Compound  Space group  Functional  Imaginary part of the dielectric constant due to interband transitions at 2 eV
TaGa5Ag  P4/mmm  ML-r2SCAN meta-GGA  24.8
Mn2Tc5Si (manganese technetium silicide)  Immm, orthorhombic  ML-r2SCAN meta-GGA  34.9
Ba2RuPt2  P4/mbm  ML-r2SCAN meta-GGA  15.3
intermetallic Zr2MgV4Sn3  P-4m2, tetragonal  ML-r2SCAN meta-GGA  21.0